ML-r²SCAN shifted to the HSE06 gap gives monoclinic Sr₄PuHf₂RuO₁₀ (space group Pm) a refractive index at 589 nm of 2.27.
ML-r²SCAN+U shifted to the HSE06 gap gives orthorhombic Cr₂TiO₅ (space group Cmcm) a refractive index at 589 nm of 2.31.